Surrogate-model predictions

ZrO2 (P42/nmc), S migration by the vacancy mechanism, tetragonal, on O's site, paired with a vacancy of O, charge 0 | ML-estimated r²SCAN | migration barrier 2.69 eV
Ge (germanium), substitutional Al dopant adjacent to a substitutional In dopant | estimated HSE06 | binding energy for (Al_Ge-In_Ge)′′ from Al_Ge′ + In_Ge′ (positive means attraction) -0.64 eV
baddeleyite-type hafnium oxide, Be-on-Hf substitution adjacent to a C-on-O substitution | estimated HSE06 | binding energy for Fermi level at the host's own trapped hole's level (positive means attraction) 1.84 eV
fluorite ceria, Sc-on-Ce substitution adjacent to a Ti-on-Ce substitution | ML-HSE06 | binding energy for (Sc_Ce-Ti_Ce)′ from Sc_Ce′ + Ti_Ce× (positive means attraction) 0.34 eV
alpha-tin monoxide, Cl-on-O substitution adjacent to a Re-on-Sn substitution | ML-estimated HSE06 | binding energy for (Cl_O-Re_Sn)•• from Cl_O• + Re_Sn• (positive means attraction) -0.21 eV
4H-silicon carbide, Y-on-Si substitution adjacent to a C vacancy | estimated HSE06 | binding energy for (Y_Si-V_C)′ from Y_Si′ + V_C× (positive means attraction) 3.06 eV
bixbyite indium oxide, N hopping between interstitial positions, +1 charge state | ML-estimated HSE06 | migration barrier 1.94 eV
alpha-quartz GeO2 (P3121), La on Ge's site next to Si on O's site | ML-HSE06 (remark: shallow levels aren't counted) | charge-state transition level (0/+) referenced to the VBM 3.64 eV